Estimates, from a fitted model

For each compound: ML-estimated dielectric constant; ML-estimated volume per atom [Å³/atom]
NaTa0.8Nb0.2O3: 90 12.10
Ba3SrGe2O8: 15 16.36
ErS2 (Fm-3m): 17 19.41
Sr2Cu(VO4)2: 10 14.25
MnSeS3: 10 21.8
TbBiO3: 29 15.25
NaSrY3O6: 17 14.25
Ni3SbO6 (R3): 10 10.24
Bi0.22Y0.78VO4: 17 13.53
SmHo2NbO7: 26 13.34
NdSbO4 (neodymium orthoantimonate): 15 13.46
Tl3SbSe3: 34 29.5
BiPtSbS6 (P-31c): 34 22.1
LiHgP3O9: 8 12.43
Ca2MnSi2O7: 10 13.01
HoH5C4SN2O7 (P21/c): 6.2 10.32
YbZrSbO6: 18 12.41
Ga2Hf3H6O12: 13 9.33
AlTiPO6: 10 11.75
Zn0.8799Cd0.12O: 9 12.47
Ba2Sr(AsO4)2 (R-3m): 15 15.16
LiLaO2: 26 13.39
NdSc0.2Fe0.8O3: 29 11.96
TlBr0.2F0.8: 25 24.1